Within ML-r2SCAN+U, C2H9MnNO7P2 (Cc) is found to have a hole effective mass mh* of 24.4 m0.
Within ML-r2SCAN, AgIn8GaAl6O24 (P3m1) is found to have a hole effective mass mh* of 5.7 m0.
Within ML-r2SCAN+rVV10, KAlCdBr7 (Pbcm) is found to have a hole effective mass mh* of 6.2 m0.
CsRb2Na3Tl3Sb3 (R3m) was studied in ML-r2SCAN+rVV10, where its hole effective mass mh* equals 0.64 m0.
Within ML-r2SCAN, GeOS (I212121) is found to have a hole effective mass mh* of 1.80 m0.
Within ML-r2SCAN, Ba5Al3Ga2B5O20 (C2/m) is found to have a hole effective mass mh* of 10.3 m0.
Within ML-r2SCAN+rVV10, CaBr4 (P-1) is found to have a hole effective mass mh* of 2.13 m0.
Au6BCl14 (P1) was studied in ML-r2SCAN, where its hole effective mass mh* equals 6.2 m0.